Surrogate-model predictions

ML-predicted r2SCAN+rVV10 run on RbCaF3(110) deposited on CuGaO2(01-12) finished: work of separation = 1.07 J/m²
ML-predicted r2SCAN+rVV10 run on P63/mmc MnAs(10-10) on Pbcn AlTaO4(010) (remark: this method failed a lab check: work of separation) finished: work of separation = 0.44 J/m²
ML-predicted r2SCAN+rVV10 run on RuTe2(110) deposited on MgF2(110) finished: work of separation = 0.38 J/m²
ML-predicted r2SCAN+rVV10 run on monoclinic Al2O3(100) deposited on BaMg2P2(0001) finished: work of separation = 0.5 J/m²
ML-predicted r2SCAN+rVV10 run on HfSe3(10-1) deposited on tetragonal HfO2(100) finished: work of separation = 0.87 J/m²
ML-predicted r2SCAN+rVV10 run on NdCd(100) deposited on HoTe(100) finished: work of separation = 1.26 J/m²
ML-predicted r2SCAN+rVV10 run on Ti2O(0001) deposited on BeSe(110) (remark: this method failed a lab check: work of separation) finished: work of separation = 2.19 J/m²
ML-predicted r2SCAN+rVV10 run on hexagonal BN(0001) deposited on ZnPdF6(0001) finished: work of separation = 0.67 J/m²
ML-predicted r2SCAN+rVV10 run on P6/mmm MgB2(10-10) on Fm-3m Pd(111) finished: work of separation = 4.28 J/m²
ML-predicted r2SCAN+rVV10 run on La4Ti3O12(10-14) deposited on GaP(100) finished: work of separation = 1.37 J/m²
ML-predicted r2SCAN+rVV10 run on Nb(100) deposited on Rb2O(111) (remark: this method failed a lab check: work of separation) finished: work of separation = 0.44 J/m²
ML-predicted r2SCAN+rVV10 run on Gd2BiO2(101) deposited on ScPd3(100) finished: work of separation = 1.92 J/m²
ML-predicted r2SCAN+rVV10 run on P63/mmc Tl(10-11) on Fm-3m TaN(100) finished: work of separation = 1.04 J/m²
ML-predicted r2SCAN+rVV10 run on film of Mg(0001) on corundum-structured In2O3(0001) (remark: this method failed a lab check: a work of adhesion's change between two substrates) finished: work of separation = 2.1 J/m²
ML-predicted r2SCAN+rVV10 run on ScRh3(110) deposited on BiAlO3(11-20) (remark: this method failed a lab check: work of separation) finished: work of separation = 3.13 J/m²
ML-predicted r2SCAN+rVV10 run on TiO(20-1) deposited on ScRh3(100) finished: work of separation = 3.98 J/m²